Zr16Pd17In15 (Fmm2) by ML-r2SCAN -> atomic volume 20 Å³ per atom
BeHgGe2As4 (I-42m, tetragonal) by ML-r2SCAN+rVV10 -> atomic volume 22 Å³ per atom
Ge7H6Bi2O3 (P-1) by ML-r2SCAN+rVV10 -> atomic volume 18 Å³ per atom
Zr4MnCoRe6 (Imm2) by ML-r2SCAN -> atomic volume 17 Å³ per atom
SnGeH6 (Fm-3m) by ML-r2SCAN -> atomic volume 13 Å³ per atom
YPt4ZnLi2 (R-3m, rhombohedral) by ML-r2SCAN -> atomic volume 15 Å³ per atom
Ba7SrAu3 (P3m1, trigonal) by ML-r2SCAN+rVV10 -> atomic volume 50 Å³ per atom
ZnGaSCl (P3m1, trigonal) by ML-r2SCAN+rVV10 -> atomic volume 22 Å³ per atom
ZnY2SnN4 (P-42m) by ML-r2SCAN -> atomic volume 15 Å³ per atom
Ba2LaCa6 (C2/m) by ML-r2SCAN -> atomic volume 47 Å³ per atom
InW3F12 (R-3) by ML-r2SCAN -> atomic volume 16 Å³ per atom
Mn3SnO4 (R-3m) by ML-r2SCAN -> atomic volume 12 Å³ per atom
GeAs4Se8 (F-43m, cubic) by ML-r2SCAN+rVV10 -> atomic volume 25 Å³ per atom
YZnO2F (Pnma, orthorhombic) by ML-HSE06 -> atomic volume 13 Å³ per atom
TiCoSn4Si (P4/mmm, tetragonal) by ML-r2SCAN -> atomic volume 20 Å³ per atom
CsDyZnSe3 (Cmcm, orthorhombic) by ML-r2SCAN -> atomic volume 30 Å³ per atom
AgP3O8 (C2/m) by ML-r2SCAN -> atomic volume 13 Å³ per atom
Hf3MoSi2 (Fmm2) by ML-r2SCAN -> atomic volume 17 Å³ per atom
MgNi15Al4 (I4mm) by ML-r2SCAN -> atomic volume 11 Å³ per atom
Nb2TaWC4 (P63/mmc) by ML-r2SCAN -> atomic volume 11 Å³ per atom
Hf13Mo3Ni16 (Cmmm, orthorhombic) by ML-r2SCAN -> atomic volume 15 Å³ per atom
Al2CoNi5Rh2 (P-1, triclinic) by ML-r2SCAN -> atomic volume 12 Å³ per atom
RhSbO4 (Imma, orthorhombic) by ML-r2SCAN -> atomic volume 13 Å³ per atom
CrTe3 (P2_1/m, monoclinic) by ML-HSE06+D3 -> atomic volume 27 Å³ per atom
V4Ni2C (Fd-3m, cubic) by ML-r2SCAN -> atomic volume 11 Å³ per atom
SiGe2Te3O9 (P-31m, trigonal) by ML-r2SCAN -> atomic volume 16 Å³ per atom
BaI2 (P42/mnm) by ML-r2SCAN -> atomic volume 52 Å³ per atom
Be37Si5P26 (C222) by ML-r2SCAN -> atomic volume 13 Å³ per atom
UHf4N5 (R-3m, rhombohedral) by ML-r2SCAN -> atomic volume 12 Å³ per atom
Ti4GaGe7 (I-4m2) by ML-PBEsol -> atomic volume 16 Å³ per atom
K3PuO4(OH)2 (Fdd2, orthorhombic) by ML-r2SCAN+U -> atomic volume 15 Å³ per atom
PbHgGeS4 (I-4) by ML-r2SCAN -> atomic volume 26 Å³ per atom